Estimated by a model fitted to DFT

When a substitutional aluminum dopant next to the vanadium interstitial in diamond (C) is calculated with ML-predicted DFT-HSE06, the E_bind for Fermi energy at mid-gap (positive if bound) is 2.43 eV.
When the iron–magnesium complex (Fe_Al–Mg_Al) in AlN (aluminum nitride) is calculated with ML-predicted DFT-HSE06, the E_bind for neutral pair from neutral constituents (positive if bound) is 0.5 eV.
We ran ML-DFT-HSE06 on the silver–iron complex (Ag_Hf–Fe_Hf) in baddeleyite-type HfO2 and found that its E_bind for neutral pair from neutral constituents (positive if bound) is 0.6 eV.